Estimates for ideal, clean interfaces

According to surrogate r2SCAN+rVV10, P63/mmc Zn(10-10) on I41/amd YSi2(103) has a work of separation of 1.29 J m⁻².